junction between InAs and In$_{0.25}$Al$_{0.75}$As$_{0.25}$Sb$_{0.75}$, (001) orientation, at the in-plane lattice constant of InP by ML-HSE06 + SOC (remark: this method failed a lab check) → electron barrier from the first layer into the second 1.10 eV
IrPSe (space group P2$_{1}$/c, no. 14) by ML-QSGW → predicted band gap 1.88 eV
melt-quenched amorphous Se$_{69}$W$_{17}$Ge$_{10}$Sn$_{4}$ by ML-DFT-r2SCAN (remark: a learned potential made the glass) → static dielectric constant 10.8
bilayer FeS by ML-r2SCAN+rVV10 (remark: this method failed a lab check) → work of separation 0.329 J/m²
RbCrV2O7 (space group P21/c), (110) surface by ML-r2SCAN+U → ionization potential 5.82 eV
Ta$_{2}$GeI$_{2}$Br$_{4}$ (space group P1, no. 1) by ML-r2SCAN+U+rVV10 and HSE06 → electronic permittivity 6.15
SrY$_{2}$Te$_{4}$ (space group Pnma, no. 62) by ML-DFT-r2SCAN → bulk modulus 41.1 GPa
MnZn$_{12}$RuPt$_{7}$ (space group P2$_{1}$/c, no. 14) by ML-DFT-r2SCAN → plasma frequency 3.73 eV
Ba2C6F3 (space group P-3m1) by ML-DFT-r2SCAN (remark: without LO-TO splitting) → top optical phonon 1308 cm⁻¹
2L-WFeCl$_{5}$ by ML-r2SCAN+rVV10 (remark: this method failed a lab check) → work of separation 0.214 J/m²
Ba$_{3}$Os$_{2}$O$_{7}$ (space group Cmc2$_{1}$, no. 36), neutral Vac$_{\mathrm{O}}$ defect, O-rich by ML-DFT-r2SCAN → defect formation energy 3.74 eV
NaSnS(AsS$_{4}$) (space group C2/c, no. 15), (111) surface plane by ML-DFT-r2SCAN → surface energy 0.20 J/m²
amorphous Hf58P22Zr20 oxide by ML-r2SCAN+rVV10 (remark: a learned potential made the glass) → formation energy -3.43 eV/atom
melt-quenched amorphous PbO-TiO$_{2}$-La$_{2}$O$_{3}$-BaO (molar ratio 71.6:14.7:5.3:8.4) by ML-r2SCAN+rVV10 (remark: a learned potential made the glass) → formation energy -1.99 eV/atom
Ga$_{3}$Pd$_{5}$CuPb (space group C2/m, no. 12), (001) surface plane by ML-BEEF-vdW, on RPBE's structures → adsorption energy of O by BEEF-vdW 1.69 eV
K$_{2}$CaCeO$_{4}$ (space group P2$_{1}$/c, no. 14), temp. 300 K by ML-DFT-r2SCAN → isotopically pure lattice thermal conductivity 3.3 W/(m K)
melt-quenched amorphous Si$_{0.64}$Al$_{0.19}$Sr$_{0.17}$O$_{1.28}$N$_{0.3}$ by ML-r2SCAN+rVV10 (remark: a learned potential made the glass) → Young's modulus 92 GPa
SiO$_{2}$/HfO$_{2}$ (amorphous, oxide dipole layer with V/Ho = 75/25) by ML-DFT-r2SCAN (remark: a learned potential made the glass; this method failed a lab check; the HfO2 is largely crystalline) → threshold shift -0.195 V
MgNb$_{8}$Ni$_{7}$Au$_{16}$ (space group P-4m2, no. 115) by ML-DFT-r2SCAN → energy of formation -0.16 eV per atom
Ni$_{2}$B(101) (I4/mcm)/YN(100) (Fm-3m) interface by ML-r2SCAN+rVV10 with HSE06 band edges (remark: this method failed a lab check) → electron barrier 0.02 eV
junction between Ge and Si$_{0.78125}$Ge$_{0.21875}$, (110) orientation, at the in-plane lattice constant of Ge by ML-HSE06 + SOC (remark: this method failed a lab check) → electron barrier from the first layer into the second -0.33 eV
Cs$_{2}$TiBr$_{6}$ (space group Fm-3m, no. 225) by ML-DFT-HSE06 → electronic permittivity 3.56
junction between K$_{0.5}$Ag$_{0.5}$NbO$_{3}$ and LaScO$_{3}$, (001) orientation, at the in-plane lattice constant of KTa$_{0.75}$Sb$_{0.25}$O$_{3}$ by an ML model of a dielectric-dependent hybrid + SOC (remark: this method failed a lab check) → electron barrier from the first layer into the second 3.14 eV
melt-quenched amorphous Si$_{0.72}$Zr$_{0.28}$O$_{0.76}$N$_{0.83}$ by ML-r2SCAN+rVV10 (remark: a learned potential made the glass) → Young's modulus 147 GPa
Pd2H2Hg2Cd3 (space group Pmm2) by ML-DFT-r2SCAN → predicted band gap 0.00 eV
Ca$_{2}$Mg$_{3}$Ni$_{2}$Ag (space group P-1, no. 2) by ML-DFT-r2SCAN → energy of formation -0.12 eV per atom
R32 Ni3Se2(10-11) on Pnma ScAlO3(100) by ML-r2SCAN+rVV10 with HSE06 band edges (remark: this method failed a lab check) → electron barrier 2.86 eV
RaSnF6 (space group R-3m) by ML-DFT-r2SCAN → predicted band gap 6.04 eV
AcYAgSbRh (space group P6$_{3}$mc, no. 186) by ML-r2SCAN+rVV10 → energy of formation -0.87 eV per atom
MnNi$_{2}$Cr (space group I-4m2, no. 119) by ML-DFT-r2SCAN → energy of formation -0.07 eV per atom
NaBeSnAs (space group P2$_{1}$2$_{1}$2$_{1}$, no. 19) by ML-DFT-r2SCAN → energy of formation -0.29 eV per atom
AcSb3O9 (space group P21/m), Ac migration by the vacancy mechanism, charge: 3, path: the easiest by ML-r2SCAN on a learned potential's paths → migration barrier 3.38 eV